1. AgAuO2 [P21/c], C on O's site: ML-r²SCAN with HSE06 band edges (remark: further charges may be stable) transition level ε(0/-) measured from the VBM 1.33 eV
2. Nb (110) on a Ta$_{2}$O$_{5}$ (100) substrate: ML-r²SCAN+rVV10 (remark: this method failed a lab check) work of separation W$_{sep}$ 2.40 J/m^2